# Neural-network predictions

| Formula | Space group | Method | Plasma frequency [eV] |
|---|---|---|---|
| Sr₄Zn₇Sn₂Bi₇ | P6̄m2, no. 187 | ML-r²SCAN+rVV10 | 3.18 |
| Ta₇V₆AgGeW₅ | P1, no. 1 | ML-r²SCAN | 2.71 |